{"formula": "glassy S67Te20Ga13", "xc": "ML-r²SCAN+D3", "remark": "a learned potential made the glass", "estimated band gap excluding tail states [eV]": 1.2}
{"formula": "tetragonal CsLi2As(101) slab", "sg": "I41/amd, #141", "case": "from the bulk band edges", "xc": "ML-DFT-HSE06", "E_vac − E_VBM [eV]": 2.5}